Estimated by a model fitted to DFT

At the ML-HSE06 level, Ag on the Si sublattice with Se at a site normally held by Si as its nearest neighbour in diamond cubic Si [Fd-3m] (remark: shallow levels aren't counted) shows a thermodynamic +2/+1 level above the valence band of 0.02 eV. At the ML-estimated HSE06 level, the nearest-neighbour configuration of the Au_C substitutional defect and I at a site normally held by C in 3C-SiC (remark: shallow levels aren't counted) shows a E(+2/+1) − E_VBM of 1 eV. At the ML-predicted HSE06 level, substitutional tin on the carbon sublattice next to a copper interstitial in C [Fd-3m] (remark: shallow levels aren't counted) shows a E(+1/0) − E_VBM of 3.4 eV. At the ML-predicted HSE06 level, the nearest-neighbour pair of a single P atom replacing O and the Zn_Be substitutional defect in wurtzite BeO (remark: shallow levels aren't counted) shows a thermodynamic +4/+3 level above the valence band of 0.27 eV. At the ML-predicted HSE06 level, the first-neighbour pair formed by Fe at an interstitial site and Si occupying one Al site in wurtzite AlN (remark: shallow levels aren't counted) shows a thermodynamic +1/-1 level above the valence band of 5.02 eV. At the ML-estimated HSE06 level, B on the Hf sublattice directly beside Ba occupying one Hf site in polar orthorhombic HfO2 (remark: shallow levels aren't counted) shows a (-3/-5) level measured from the valence band maximum of 5.91 eV. At the ML-estimated HSE06 level, S replacing a Ge atom paired with interstitial N in germanium (remark: shallow levels aren't counted) shows a ε(+1/0) referenced to the valence band edge of 0.54 eV. According to estimated HSE06, a complex of a Cu atom occupying an Al site and a Ni interstitial in α-Al2O3 (remark: shallow levels aren't counted) has a transition level for +1/0 relative to the VBM of 2.71 eV.